Machine-learning estimates for possibly hypothetical materials:

When Ba2Li2Cd2SnH6Br8 (P1) is calculated with ML-DFT-r2SCAN, the DOS effective mass m*_DOS (holes) is 5 m₀.
When Cs₂TlInAs₂ (I-4) is calculated with ML-r²SCAN+rVV10 shifted to the HSE06 gap, the refractive index extrapolated to infinite wavelength is 3.1.
We ran ML-DFT-r2SCAN on IrSi₄P₄ (P1) and found that its minimum unscreened ħω_p over polarizations is 2.6 eV.
We ran ML-r²SCAN shifted to the HSE06 gap on PtAgF₅ (C2) and found that its 589 nm absorption coefficient due to k-conserving transitions is 0 per μm.
When Sc4Ti5Ni6O25 (C2/c) is calculated with ML-r²SCAN+U, the maximum on-site magnetic moment is 1.4 μ_B.
We ran ML-r²SCAN+U on Ba₃Sr₃Fe₂SbAsO₁₄ (I4mm) and found that its elastic stiffness C12 is 82 GPa.
When Ca₃Pt₂Sn₃ (Cmcm) is calculated with ML-DFT-r2SCAN, the ε_1 at 633 nm is 1.
When Mg₄RhIrGe₂ (P-6m2) is calculated with ML-DFT-r2SCAN, the elastic stiffness C13 is 39 GPa.
We ran ML-DFT-r2SCAN on Ta9V3Co6Te4Pd2 (P4/nmm) and found that its absolute spin polarisation at the Fermi level is 1 %.
We ran ML-DFT-r2SCAN on Y₄NbZn₃ (P4/mmm) and found that its optical absorption per unit volume of a small spherical particle in water between 700 and 1350 nm is 6.6 μm²/μm³.
We ran ML-DFT-r2SCAN on Ag₃Mn₂Pd (P4/mmm) and found that its elastic stiffness C66 is 51 GPa.
When SrCr₂C₂ (I4/mmm) is calculated with ML-DFT-r2SCAN, the optical dielectric constant (imaginary part, 633 nm) is 12.
We ran ML-DFT-r2SCAN on Mg₂AgAu₅ (I4/mmm) and found that its N(E_F) with SOC is 0.29 per eV per atom.
We ran ML-DFT-r2SCAN on Ti3Fe10Ge6B14Ir6 (P4/mmm) and found that its rms Fermi velocity ⟨v_F²⟩^(1/2) is 2.6 ×10⁵ m/s.
When Pm-3n Nb3Ge(110) on Fm-3m Rb2PtCl6(110) is calculated with ML-r²SCAN+rVV10, the interface dipole barrier is -1.8 eV.
When La₅MnSe₄ (I4/mmm) is calculated with ML-r²SCAN+rVV10, the L* is 61.
When YZn₅ (Cmmm) is calculated with ML-DFT-r2SCAN, the bare intraband plasma frequency ħω_p is 6.0 eV.
When KV₂Br₈ (P-1) is calculated with ML-r²SCAN+U+rVV10, the ρλ product along the best axis is 117 ×10⁻¹⁶ Ω m².
When P₁₅H₂₀Cl₂NCr (P2₁/m) is calculated with ML-r²SCAN+rVV10, the predicted minimum vertical gap between the valence and conduction bands is 1.6 eV.
When polar orthorhombic hafnia-structured HfO₂(210) with a Re(0001) overlayer is calculated with ML-r²SCAN+rVV10 (remark: this method failed a lab check), the Young contact angle θ_Y is 121 degrees.
We ran ML-DFT-r2SCAN on Zr3Sc3C2 (Pm-3m) and found that its DOS at E_F is 0.71 per eV per atom.
When Cs₃RbNa₂As₂ (P3m1) is calculated with ML-r²SCAN+rVV10 shifted to the HSE06 gap, the Δn(589 nm) is 0.3.
When CoIr₂Al₃ (Cmmm) is calculated with ML-DFT-r2SCAN, the calculated density is 11 g/cm3.
We ran ML-DFT-HSE06 on LaLuFe₂O₆ (P2₁/c) and found that its optical polarizability is 16 Å³ per formula unit.
We ran ML-DFT-r2SCAN on MgTaNbIr2 (I-4m2) and found that its Debye temperature (Θ_D) is 304 K.
When CsOsO₃Br (Pnma) is calculated with ML-DFT-r2SCAN, the conduction-band effective mass along c is 12 m₀.
We ran ML-r²SCAN+U on Mo₂ScO₅ (Cmcm) and found that its Debye temperature (Θ_D) is 484 K.
We ran ML-r²SCAN+rVV10 and r²SCAN on HgGa₂Te₂Se₂ (C2) and found that its strongest IR peak position is 211 1/cm.
We ran ML-r²SCAN+rVV10 on Si-terminated RuSi(111) with an AgMg(110) overlayer (remark: this method failed a lab check) and found that its Young contact angle θ_Y is 10 degrees.
When La₂Y₂Zn₇Cu₄Ir₂ (C2/m) is calculated with ML-DFT-r2SCAN, the average volume per atom is 18 Å³/atom.
When AlSiTe₃ (P-31m) is calculated with ML-r²SCAN+rVV10 and r²SCAN, the electron polaron stabilization energy is 8 meV.
We ran ML-r²SCAN+U on Sr3Ca3Fe2Sb2O14 (Imm2) and found that its transverse elastic wave velocity v_t is 3.8 km s⁻¹.